monoclinic CrB₂O₄ (space group C2/c); ML-DFT-HSE06; high-frequency dielectric constant: 3.37
Ca2LaAgTi4S12 (space group I4/mmm); ML-DFT-HSE06; high-frequency dielectric constant: 10.4
SrLaMnAlO6 (space group F-43m); ML-DFT-r2SCAN; high-frequency dielectric constant: 5.46
rhombohedral NiCsP₃O₉ (space group R3); ML-DFT-HSE06; high-frequency dielectric constant: 2.46
orthorhombic Sr₂GeO₄ (space group Pnma); ML-DFT-r2SCAN; high-frequency dielectric constant: 2.99
AuAlBr3Cl (space group P1); ML-r²SCAN and r²SCAN+rVV10; high-frequency dielectric constant: 3.24
tetragonal SnAg₂F₆ (space group P4₂/mnm); ML-DFT-HSE06; high-frequency dielectric constant: 2.30
Na8Ca3HgCl16 (space group C2/m); ML-DFT-r2SCAN; r2SCAN-calculated ε_inf: 2.55
triclinic C₁₀H₉NO₂Se (space group P-1); ML-r²SCAN and r²SCAN+rVV10; high-frequency dielectric constant: 3.28
monoclinic RhMgTh₂O₆ (space group P2₁/c); ML-DFT-HSE06; high-frequency dielectric constant: 4.88
trigonal HfAl₂Sr₃O₈ (space group P-3m1); ML-DFT-HSE06; high-frequency dielectric constant: 3.22
cubic HeAs₂O₃ (space group Fd-3m); ML-DFT-r2SCAN; high-frequency dielectric constant: 3.14
monoclinic ThTl₄Se₄ (space group C2/m); ML-HSEsol; high-frequency dielectric constant: 8.3
La3MgV2Ag3S10 (space group P2/m); ML-DFT-HSE06; high-frequency dielectric constant: 7.21
orthorhombic MgLiPO₄ (space group Cmcm); ML-DFT-r2SCAN; high-frequency dielectric constant: 2.65
orthorhombic PbGaO₄Tl (space group Pnma); ML-DFT-HSE06; high-frequency dielectric constant: 4.73
orthorhombic Fe₂PbO₄ (space group Ama2); ML-DFT-HSE06; high-frequency dielectric constant: 4.57
LaCdInS4 (space group Fd-3m); ML-DFT-r2SCAN; high-frequency dielectric constant: 6.16
hexagonal GeSi₂ (space group P-6m2); ML-DFT-HSE06; high-frequency dielectric constant: 11.7
orthorhombic Sn₃CaGe₂S₂O₆ (space group Pnma); ML-HSEsol; high-frequency dielectric constant: 4.87
monoclinic GaCsHP₃O₁₀ (space group P2/c); ML-DFT-HSE06; high-frequency dielectric constant: 2.44
monoclinic AuNaSeS (space group P2₁); ML-DFT-r2SCAN; high-frequency dielectric constant: 7.40
trigonal Al₂FeSe₄ (space group P-3m1); ML-DFT-r2SCAN; high-frequency dielectric constant: 6.25
monoclinic CdMgCa₈O₁₀ (space group C2); ML-DFT-r2SCAN; high-frequency dielectric constant: 3.63
BaSrNiWO6 (space group P4/nmm); ML-r²SCAN and HSE06; high-frequency dielectric constant: 4.38
triclinic Li₄Rb₂KCs₃H₂O₆ (space group P-1); ML-DFT-r2SCAN; r2SCAN-calculated ε_inf: 2.93
Sr2YSbO6 (space group Fm-3m); ML-DFT-r2SCAN; r2SCAN-calculated ε_inf: 3.68
orthorhombic AlScGdBO₆ (space group Ibam); ML-DFT-HSE06; high-frequency dielectric constant: 3.51
orthorhombic AlF₃ (space group Cmcm); ML-DFT-HSE06; high-frequency dielectric constant: 1.86
tetragonal MoCuBa₂O₆ (space group I4/mmm); ML-DFT-HSE06; high-frequency dielectric constant: 4.93
rhombohedral InTl₂CsF₆ (space group R-3m); ML-DFT-r2SCAN; high-frequency dielectric constant: 2.73
Cd7CoPd8O16 (space group P1); ML-DFT-r2SCAN; r2SCAN-calculated ε_inf: 8.7